Estimates, from a fitted model

# ML-estimated highest phonon frequency ω_max [cm⁻¹]; ML-estimated thermal conductivity [W/mK]; ML-estimated temperature of fusion [kelvin]; ML-estimated Debye temperature [K]; ML-estimated volume per atom V₀ [Å^3]
Cs2RbMnIn6N6: 590 2.57 1197 250 19.79
Pt3Se4: 230 19.7 1295 220 19.62
Cd2Si: 210 7.4 854 270 21.9
RbAlH4: 1800 2.59 504 230 17.65
Br2O5: 890 2.19 378 220 15.94
CoH5SeNI2O2: 2900 1.02 551 180 16.49
Cs2Cr3OsCl15: 420 0.89 704 170 26.0
K14PtSi16: 490 1.35 951 250 29.8